Estimated by a model fitted to DFT

B1 NdS(100)/β-BaCu4S3(010) stack by estimated r2SCAN+rVV10 (remark: this method failed a lab check: work of separation) -> interfacial work of separation 0.84 J m⁻²
B2 NdZn(110)/hexagonal Ru(10-10) stack by estimated r2SCAN+rVV10 -> interfacial work of separation 3.84 J m⁻²
rhombohedral InSe(0001)/trigonal SrMg2N2(0001) stack by estimated r2SCAN+rVV10 -> interfacial work of separation 0.41 J m⁻²
Pm-3m ZrIr3(110) on Pna21 CdP2(100) by estimated r2SCAN+rVV10 (remark: this method failed a lab check: work of separation) -> interfacial work of separation 2.96 J m⁻²
tetragonal TaAs(101)/hexagonal Ta4AlC3(0001) stack by estimated r2SCAN+rVV10 -> interfacial work of separation 3.83 J m⁻²
Fm-3m NaCl(100) on P31c Ge3N4(10-10) by estimated r2SCAN+rVV10 -> interfacial work of separation 0.81 J m⁻²
hexagonal NiSb(10-11)/monoclinic TaON(111) stack by estimated r2SCAN+rVV10 (remark: this method failed a lab check: work of separation) -> interfacial work of separation 1.38 J m⁻²
Pm-3m ScPd3(110) on Pm-3m FeNi3(110) by estimated r2SCAN+rVV10 -> interfacial work of separation 3.4 J m⁻²
hexagonal Hf5Si3(0001)/cubic TiW(111) [bcc (111)] stack by estimated r2SCAN+rVV10 -> interfacial work of separation 5.15 J m⁻²
cubic perovskite KTaO3(100)/cubic ZnS(100) stack by estimated r2SCAN+rVV10 -> interfacial work of separation 0.92 J m⁻²
tetragonal Zr3Te(110)/cubic ZnSe(110) stack by estimated r2SCAN+rVV10 (remark: this method failed a lab check: work of separation) -> interfacial work of separation 2.73 J m⁻²
scheelite HfGeO4(001)/ε-ZnO2H2(101) stack by estimated r2SCAN+rVV10 -> interfacial work of separation 1.08 J m⁻²
P63/mmc Ti(0001) on R-3c Ni3C(01-12) by estimated r2SCAN+rVV10 -> interfacial work of separation 5.25 J m⁻²
orthorhombic Ni3B(011)/cubic ZrMo2(110) stack by estimated r2SCAN+rVV10 -> interfacial work of separation 5.71 J m⁻²
hexagonal ZnO(11-20)/orthorhombic BaAu2P4(001) stack by estimated r2SCAN+rVV10 -> interfacial work of separation 1.09 J m⁻²
hexagonal Zr(10-10)/C11b TaNi2(001) stack by estimated r2SCAN+rVV10 -> interfacial work of separation 4.37 J m⁻²